Estimated by a model fitted to DFT

[ML-predicted hybrid DFT (HSE06)] monoclinic ZrO2 (P21/c), Fe on Zr's site next to W on Zr's site: binding energy E_b for (Fe_Zr-W_Zr)[2+] formed from Fe_Zr[0] + W_Zr[2+] (positive if bound) = 0.2 eV
[ML-predicted hybrid DFT (HSE06)] 4H-SiC (P63mc), Bi on C's site next to Ge on Si's site: binding energy E_b for neutral defects (positive if bound) = -0.02 eV
[surrogate hybrid DFT (HSE06)] alpha-gallium nitride, Br at the N position neighboring O at the N position (BrN–ON): binding energy E_b for (Br_N-O_N)[3+] formed from Br_N[2+] + O_N[+] (positive if bound) = -0.77 eV
[ML-predicted hybrid DFT (HSE06)] α-alumina (No. 167), C at the O position neighboring Sn at the Al position (CO–SnAl): binding energy E_b for (C_O-Sn_Al)[3+] formed from C_O[2+] + Sn_Al[+] (positive if bound) = 0.12 eV
[ML-predicted hybrid DFT (HSE06)] o-hafnium oxide (No. 29), W at the Hf position neighboring Li in an interstitial position (W_Hf–Li_i) (remark: shallow levels aren't counted): transition level ε(2-/3-) measured from the VBM = 5.09 eV
[ML-estimated hybrid DFT (HSE06)] ZB GaAs, pair made of a beryllium-on-gallium substitution and a bromine-on-arsenic substitution: binding energy E_b for E_F = E_v + E_g/2 (positive if bound) = 0.84 eV
[ML-predicted hybrid DFT (HSE06)] monoclinic HZO (No. 7), Al at the Zr position neighboring the O vacancy (AlZr–VO), an ordered alloy: binding energy E_b for neutral defects (positive if bound) = 3.53 eV